Learned estimates of DFT results for possibly hypothetical materials:

According to ML-HSE06 + SOC, the Ge0.375Si0.625/GaP heterojunction, pseudomorphic on GaAs(001) (remark: this method failed a lab check) has a valence band discontinuity ΔEv (positive if higher in Si0.625Ge0.375) of 0.38 eV.
According to ML-HSE06 hybrid DFT, a-Si41Te40Sb15As4 (remark: a learned potential made the glass) has an estimated E_gap (excl. tail states) of 1.51 eV.
According to ML-r2SCAN meta-GGA, a (11-20)-oriented surface of Ca2 Cu3 O6 Sb1 (R-3c) has an E_vac − E_VBM of 4.36 eV.
According to ML-r2SCAN meta-GGA, Al8 Ga4 Ni9 Ta1 V2 (Pmmm) has an estimated electronic band gap of 0.00 eV.
According to ML-r2SCAN+rVV10 with HSE06 band edges, a film of CaAg (010) [Cmcm] on GaP (110) [F-43m] (remark: this method failed a lab check) has a ΦBn of 1.23 eV.
According to ML-r2SCAN+rVV10, a-Al2O3-HfO2-Ta2O5 (molar ratio 52.5:33.3:14.2) (remark: a learned potential made the glass) has an energy of formation of -3.29 eV/atom.
At the ML-r2SCAN+rVV10 with HSE06 band edges level, Cs2HgO2 (001) [I4/mmm] deposited on GaAs (100) [F-43m] shows a valence band discontinuity ΔEv (positive if higher in Cs2HgO2) of -1.94 eV.
According to ML-HSE06 + SOC, the GaP0.25As0.75/GaAs0.75P0.125Sb0.125 heterojunction, pseudomorphic on InP(001) (remark: this method failed a lab check) has a conduction band discontinuity ΔEc (positive if higher in GaAs0.75P0.125Sb0.125) of -0.07 eV.
At the ML-r2SCAN meta-GGA level, SrC3 (I222) shows an estimated electronic band gap of 0.00 eV.
According to ML-HSE06 hybrid DFT, Ra2Zr2AuI9 (P21/m) has an estimated electronic band gap of 1.21 eV.
At the ML-r2SCAN meta-GGA level, (Lu,Yb)Ox-inserted amorphous SiO2/HfO2 (inserted cations: 50% Lu, 50% Yb) (remark: a learned potential made the glass; this method failed a lab check; the HfO2 is largely crystalline) shows a Vt shift of -0.262 V.
According to ML-r2SCAN+rVV10, P1 Sr1 Te4 (P-1) (evaluated at temperature T = 300 K) has a lattice thermal conductivity without isotope scattering of 0.49 W m-1 K-1.
At the ML-r2SCAN meta-GGA level, Al4PtCd (P4/mmm) shows a bulk resistivity at room temperature of 10.2 micro-ohm cm.
At the ML-HSE06 + SOC level, the AlP0.0625As0.9375/Al0.5625In0.4375As0.375P0.625 heterojunction, pseudomorphic on InP(110) (remark: this method failed a lab check) shows a conduction band discontinuity ΔEc (positive if higher in Al0.5625In0.4375As0.375P0.625) of -0.03 eV.
At the ML-r2SCAN meta-GGA level, O9 Pd1 S3 (Pc) shows a mh of 11.1 m₀.
According to ML-RPBE, a (2 1 1)-oriented surface of Ca3 Er1 S4 (Pm-3n) has a surface energy σ of 0.57 J m⁻².
At the ML-r2SCAN meta-GGA level, a (10-11)-oriented surface of Ca1 Ge2 Rh3 (P6/mmm) shows a surface energy σ of 1.58 J m⁻².
According to ML-r2SCAN+rVV10 with HSE06 band edges, KLaO2 (0001) [R-3m] deposited on CuScO2 (10-10) [P63/mmc] has a valence band discontinuity ΔEv (positive if higher in KLaO2) of 2.34 eV.
At the ML-HSE06 + SOC level, In0.3125Al0.6875P/In0.125Al0.875As on AlP(110) (remark: this method failed a lab check) shows a conduction band discontinuity ΔEc (positive if higher in In0.125Al0.875As) of -0.04 eV.
According to ML-HSE06 + SOC, the Si/Cd0.1875Zn0.8125Se heterojunction, pseudomorphic on Ge(110) (remark: this method failed a lab check) has a valence band discontinuity ΔEv (positive if higher in Si) of 0.82 eV.
At the ML-r2SCAN+rVV10 with HSE06 band edges level, the interface between Al (111) and YTaO4 (−111) shows a ΦBn of 1.18 eV.
According to ML-r2SCAN meta-GGA, Ag5 Ga2 Sn2 (P-43m) has an enthalpy of formation of 0.12 eV/atom.
According to ML-r2SCAN+rVV10, Sm3Lu6ScRh2O18 (Cc) has an electron band mass of 5.5 m₀.
According to ML-r2SCAN meta-GGA, Al1 Ir2 Mg1 Y3 Zn11 (I4/m) has a bulk resistivity at room temperature of 43.5 micro-ohm cm.